compound	symmetry	theory	result
Co$_{6}$PdAs$_{4}$	No. 187	ML-DFT-r2SCAN	mass density 9.1 g/cm^3
Fr3Y2Cl9	R-3c	ML-r2SCAN+rVV10 and r2SCAN	I$_{IR}$ of the strongest band 719 km/mol